Surrogate-model predictions

When In incorporated on the B sublattice adjacent to Ta incorporated on the B sublattice in hexagonal boron nitride is calculated with estimated HSE06, the binding energy E_b (positive means attraction) for (In_B-Ta_B)[-1] from In_B[0] + Ta_B[-1] is 1.28 eV.

We ran ML-predicted HSE06 on Nb on Si's site next to Ta on Si's site in β-Si3N4 (P63/m) and found that its binding energy E_b (positive means attraction) for (Nb_Si-Ta_Si)[+2] from Nb_Si[+1] + Ta_Si[+1] is -0.3 eV.

We ran estimated HSE06 on Ag incorporated on the Ga sublattice adjacent to In incorporated on the Ga sublattice in GaN (gallium nitride) and found that its binding energy E_b (positive means attraction) for (Ag_Ga-In_Ga)[+1] from Ag_Ga[+1] + In_Ga[0] is -0.02 eV.

We ran estimated HSE06 on Mg incorporated on the Zn sublattice adjacent to H at an interstitial site in monoclinic InGaZnO₄ (IGZO) (P2/m) (an ordered alloy) and found that its binding energy E_b (positive means attraction) for (Mg_Zn-Hᵢ)[+1] from Mg_Zn[0] + Hᵢ[+1] is 0.03 eV.

When Al on Ti's site next to As on O's site in rutile TiO2 (P42/mnm) is calculated with surrogate HSE06, the binding energy E_b (positive means attraction) for (Al_Ti-As_O)[+2] from Al_Ti[-1] + As_O[+3] is 0.86 eV.

When As incorporated on the O sublattice adjacent to a missing Sc atom in bixbyite scandia is calculated with ML-predicted HSE06, the binding energy E_b (positive means attraction) for (As_O-v_Sc)[-3] from As_O[0] + v_Sc[-3] is 1.45 eV.

When N incorporated on the O sublattice adjacent to Cr at an interstitial site in MgO (magnesium oxide) is calculated with ML-predicted HSE06, the binding energy E_b (positive means attraction) for (N_O-Crᵢ)[+2] from N_O[0] + Crᵢ[+2] is 1.92 eV.

We ran ML-predicted HSE06 on La on Al's site next to interstitial H in wurtzite AlN (P63mc) and found that its binding energy E_b (positive means attraction) for n-type limit, E_F = E_c is 0.34 eV.

We ran ML-HSE06 on C incorporated on the Si sublattice adjacent to Y incorporated on the Si sublattice in zinc-blende Si₀.₅Ge₀.₅ (an ordered alloy) and found that its binding energy E_b (positive means attraction) for neutral defects is 0.55 eV.

When Ga at a substitutional site adjacent to a Ge self-interstitial in Ge (germanium) is calculated with ML-estimated HSE06, the binding energy E_b (positive means attraction) for E_F = E_v + E_g/2 is 1.13 eV.

We ran surrogate HSE06 on Be incorporated on the In sublattice adjacent to Zr incorporated on the In sublattice in InP (indium phosphide) and found that its binding energy E_b (positive means attraction) for n-type limit, E_F = E_c is 0.28 eV.

When P incorporated on the O sublattice adjacent to N at an interstitial site in tetragonal STO (I4/mcm) is calculated with ML-estimated HSE06, the binding energy E_b (positive means attraction) for neutral defects is 1.03 eV.

When Ca incorporated on the Zr sublattice adjacent to Sr incorporated on the Hf sublattice in monoclinic ordered Hf₀.₅Zr₀.₅O₂ (Pc) (an ordered alloy) is calculated with ML-HSE06, the binding energy E_b (positive means attraction) for neutral defects is 0.87 eV.

We ran surrogate HSE06 on Ag incorporated on the Hf sublattice adjacent to Be at an interstitial site in monoclinic hafnia and found that its binding energy E_b (positive means attraction) for (Ag_Hf-Beᵢ)[-1] from Ag_Hf[-3] + Beᵢ[+2] is 2.5 eV.

When Zn on B's site next to Zn on B's site in cubic BAs (F-43m) is calculated with ML-estimated HSE06, the binding energy E_b (positive means attraction) for (Zn_B-Zn_B)[-2] from Zn_B[-1] + Zn_B[-1] is -0.54 eV.

When C incorporated on the O sublattice adjacent to a missing Zr atom in zircon-type ZrSiO₄ is calculated with ML-predicted HSE06, the binding energy E_b (positive means attraction) for (C_O-v_Zr)[+4] from C_O[+6] + v_Zr[-2] is 6.99 eV.